Formula, Symmetry, Theory, Interband ε2 (2 eV)
NbCo4Pt, F-43m, ML-r2SCAN, 24.3